Machine-learning estimates, not calculations

crystal; symmetry; system; functional; binding energy for (Ag_Hf–Sc_Hf)¹⁻ from Ag_Hf⁰ + Sc_Hf¹⁻ (energy cost of separating the pair) [eV]
polar orthorhombic hafnia; Pca21; Sc_Hf-Ag_Hf associate; surrogate hybrid DFT (HSE06); 0.49